Surrogate-model predictions

ML-predicted r2SCAN+rVV10 gives the Sc(0001)–α-MoB-type WB(112) interface (remark: this method has passed no lab check, and failed one on pairs that react) an interfacial work of separation of 4.08 J m-2.

ML-predicted r2SCAN+rVV10 gives P-6m2 NbN(10-11) on C2/c Bi2Se3O10(110) (remark: this method failed a lab check: work of separation) an interfacial work of separation of 4.14 J m-2.

ML-predicted r2SCAN+rVV10 gives cubic Ti₂C(111) covered by orthorhombic NiB(110) an interfacial work of separation of 5.08 J m-2.

ML-predicted r2SCAN+rVV10 gives the Hf(0001)–SiO₂(0001) (quartz type) interface (remark: this method failed a lab check: a work of adhesion's change between two substrates) an interfacial work of separation of 0.36 J m-2.

ML-predicted r2SCAN+rVV10 predicts that the Ca(111)–tungsten carbide-type MoC(101̄0) interface (remark: this method has passed no lab check, and failed one on pairs that react) has an interfacial work of separation of 3.03 J m-2.

ML-predicted r2SCAN+rVV10 predicts that cubic FeNi₃(100) covered by cubic V₃Sb(100) has an interfacial work of separation of 4.65 J m-2.

ML-predicted r2SCAN+rVV10 predicts that cubic K₂PdCl₆(100) covered by cubic CdTe(110) has an interfacial work of separation of 0.3 J m-2.

ML-predicted r2SCAN+rVV10 predicts that P6/mmm TaB2(10-11) on Fd-3m MgRh2O4(110) (remark: this method failed a lab check: work of separation) has an interfacial work of separation of 3.18 J m-2.

ML-predicted r2SCAN+rVV10 gives tetragonal KAgO(101) covered by monoclinic SnNb₂O₆(100) an interfacial work of separation of 0.87 J m-2.

ML-predicted r2SCAN+rVV10 gives cubic MgAu(100) covered by hexagonal Mg(101̄1) an interfacial work of separation of 2.36 J m-2.

ML-predicted r2SCAN+rVV10 gives cubic Pt(111) covered by orthorhombic Ta₅B₆(010) an interfacial work of separation of 5.76 J m-2.

ML-predicted r2SCAN+rVV10 gives tetragonal RuO₂(101) covered by tetragonal IrO₂(100) an interfacial work of separation of 3.29 J m-2.

ML-predicted r2SCAN+rVV10 predicts that monoclinic HfZrO₄(001) [ferroelectric hafnia (100)] covered by cubic KF(100) has an interfacial work of separation of 0.88 J m-2.

ML-predicted r2SCAN+rVV10 predicts that cubic NdB₆(111) covered by hexagonal LiPd(0001) has an interfacial work of separation of 2.37 J m-2.

ML-predicted r2SCAN+rVV10 gives rhombohedral MgB₉N(0001) covered by cubic Ca(100) (remark: this method failed a lab check: work of separation) an interfacial work of separation of 1.47 J m-2.

ML-predicted r2SCAN+rVV10 gives P63/mmc AuSn(10-10) on I-42d CuGaSe2(101) (remark: this method failed a lab check: work of separation) an interfacial work of separation of 0.77 J m-2.